Surrogate-model predictions

Ibam Ba2ZnAs2(010) on P63/mmc BN(0001) by surrogate r2SCAN+rVV10 -> interfacial work of separation 0.35 J/m2
film of Pt$_{2}$Si(101) on Ti$_{3}$AlN(110) by surrogate r2SCAN+rVV10 -> interfacial work of separation 4.47 J/m2